Approximate values: calculated results with some random noise added.

Approximate r²SCAN lowest energy found relative to the nearest-neighbour configuration for defects 4.37 Å apart in charge state -2 for Ge on the Al site next to a vacant Al site in AlN: 0.51 eV.
The predicted pairing energy (positive means attraction) for neutral pair from neutral constituents for Mg on the Ga site next to N on the As site in GaAs, using approximate HSE, is about 1.1 eV.
This section concerns W Σ9(114) GB + O_i (site 1, 2× cell), whose GB segregation energy E<sub>seg</sub> per defect in approximate r2SCAN (Ansatz, on a learned potential's structure, coarse mesh) is -2.4 eV.
Evaluating the E<sub>seg</sub> (from bulk Si) for O as an interstitial at the interface of Si0.5Ge0.5 on Si(001) (0.84×10¹⁴ per cm²) (remark: the alloy is an ordered stand-in) with approximate r²SCAN gives about -0.09 eV.
The approximate r²SCAN functional places the activation barrier for 3D migration (upper bound) for interstitial Co (Co<sub>i</sub>) diffusion in rhombohedral YOF (R-3m, q=+1, unpaired electrons: 2) (remark: In r2SCAN the search met a form with two or more host atoms on other elements' sites, 1.6 eV under the path's top) at 3.0 eV.
For Al alloyed with La (T = 400 K), the approximate r²SCAN grain boundary segregation free energy is -1.9 eV.
What does approximate r²SCAN give for the (3-/4-) defect level above the top of the valence band of W on the Hf site next to a vacant Hf site in monoclinic HfO<sub>2</sub> (P2<sub>1</sub>/c) (remark: W_Hf–v_Hf(-4) may not be converged; W_Hf–v_Hf can rearrange into a lower defect)? 3.81 eV.
For the Hg<sub>x</sub>Cd<sub>1−x</sub>Te (x = 0.125)/CdS<sub>0.125</sub>Se<sub>0.125</sub>Te<sub>0.75</sub> interface on CdTe(001), the approximate HSE06 with spin–orbit coupling valence band offset ΔE<sub>v</sub> (positive if lower in CdS<sub>0.125</sub>Se<sub>0.125</sub>Te<sub>0.75</sub>) is 0.10 eV.
Note that the approximate HSE pairing energy (positive means attraction) for neutral pair from neutral constituents for Si on the Ga site next to a N interstitial in GaN is about 1.45 eV.
